Estimated by a model fitted to DFT

Q: What does ML-estimated r2SCAN+rVV10 give for Pm-3m CsAu(100) on Pm-3m BaZrO3(100)?
A: The work of interfacial separation is 0.6 J/m².

Q: What does ML-estimated r2SCAN+rVV10 give for P6_222 NbSi2(0001) on top of P6_3/mmc Ti2GaN(0001)?
A: The work of interfacial separation is 4.9 J/m².